README: all listed values are machine-learned estimates of what the stated method would give and should not be cited as calculations or measurements. Some random noise has been added.

The surrogate r²SCAN result for the interfacial work of separation of gold(001) in contact with CuAl2-type dinickel boride (112) across an interface containing 2.4 magnesium atoms per square nanometre (remark: not checked against measurements) is 2.2 J/m².
Modelling the iridium(111)/B-type pentoxide-type tantalum pentoxide (110) boundary decorated with phosphorus at an areal density of 8.2 nm^-2 (remark: not checked against measurements) with surrogate r²SCAN, one finds that the relaxed separation work is 0.33 J/m².
What does surrogate r2SCAN+rVV10 give for the relaxed separation work (lower of the values for leaving the impurity on the film or on the substrate) of CuPd(110)/spinel-type zinc gallate (001) with 5.8 carbon atoms per square nanometre between film and substrate (remark: this method failed a lab check: a work of adhesion's change between two substrates)? 0.9 J/m².
Note that the surrogate r2SCAN+rVV10 relaxed adhesion energy (work per area to split the interface, minimized over which surface keeps the impurity) for the palladium(111)-on-zirconia(001) (tetragonal zirconia type) interface carrying 14.2 atoms/nm² of chlorine (remark: this method failed a lab check: a work of adhesion's change between two substrates) is 0.7 J/m².
In this work, the interfacial work of separation for thallium(0001) deposited over boron impurities at 8.5e14 cm⁻² on CrB-type niobium monoboride (111) (remark: this method has passed no lab check, and failed one on pairs that react) at the surrogate r2SCAN+rVV10 level is 0.96 J/m².
In surrogate r2SCAN+rVV10, the relaxed work of adhesion associated with the nickel(001)/rutile-type ruthenium dioxide (110) junction incorporating titanium at a dose of 2.6e14 cm^-2 (remark: this method has passed no lab check, and failed one on pairs that react) is about 2.8 J/m².
Note that the surrogate r2SCAN+rVV10 relaxed interfacial work of separation for cobalt(0001) in contact with indium oxide (01-12) (corundum type) across an interface containing 1.4e15 atoms/cm² of oxygen (remark: this method failed a lab check: a work of adhesion's change between two substrates) is 0.6 J/m².
For the relaxed film-substrate work of separation for a film of antimony(0001) on V-terminated cubic perovskite-type SrVO3(001) with oxygen at an areal density of 4.9 nm^-2 at the interface (remark: this method has passed no lab check, and failed one on pairs that react), the surrogate r2SCAN+rVV10 value is 0.4 J/m².
We consider rhodium(001) bonded to spinel-type zinc gallate (001) with 0.20 ML of fluorine in between (remark: this method failed a lab check: a work of adhesion's change between two substrates), for which the surrogate r2SCAN+rVV10 interfacial work of separation is 1.1 J/m².
In the case of a film of lanthanum(111) on B-terminated CuAl2-type ditantalum boride (001) with oxygen at a coverage of 3.25 ML at the interface (remark: this method has passed no lab check, and failed one on pairs that react), the relaxed adhesion energy (work per area to split the interface, minimized over which surface keeps the impurity) from surrogate r2SCAN+rVV10 is 0.7 J/m².
With exchange and correlation described by surrogate r²SCAN, the work of separation after relaxation for an interface holding oxygen at 0.50 monolayer coverage between ruthenium(0001) and Si-terminated X1 oxyorthosilicate-type lanthanum oxyorthosilicate (010) (remark: not checked against measurements) is about 0.4 J/m².
What does surrogate r2SCAN+rVV10 give for the relaxed film-substrate work of separation of the interface between tin(100) and lithium niobate-type lithium tantalate (11-20) containing manganese at a coverage of 1/4 ML (remark: this method failed a lab check: a work of adhesion's change between two substrates)? 0.5 J/m².
For palladium(001)/delafossite-type PtCoO2(01-12) with a sheet density of 4.3e14 nitrogen atoms per cm² between film and substrate (remark: not checked against measurements), the relaxed interfacial work of separation expected from surrogate r²SCAN is about 1.2 J/m².
